Estimates, from a fitted model

For each compound: ML-estimated highest phonon frequency [wavenumbers]; ML-estimated Debye temperature Θ_D [K]; ML-estimated atomic volume [Å³]; ML-estimated room-temperature thermal conductivity [W/m·K]
BaZr(TiO3)3 860 500 12.83 1.6
Cr1.5B1.5Te4 720 226 23.3 2.5
indium bismuth telluride InBiTe3 150 149 32.5 0.56
K0.8Rb1.2NaScF6 540 344 16.17 1.4
Sn3IO5F (P2_1/c, no. 14) 820 282 16.84 2.9
NiO2Pb 590 248 14.57 4.0
NiGeO3 740 607 9.82 10
titanium aluminum nitride Ti3AlN2 590 707 11.85 12
Rb2Si2Pd 660 190 30.8 1.5
Y0.98Eu0.02H3O3 3700 465 8.64 3.2
KDy5B2Cl10 600 214 24.9 0.9
calcium iron hydride Ca2FeH6 1800 585 9.69 4.2
SrInSiH 1000 309 21.5 4.0
potassium palladium nitride K2PdN2 1100 266 19.81 3.2
Cs4AlZn2Ni2F15 590 302 15.90 1.3
Mn3Ge28 270 333 18.52 11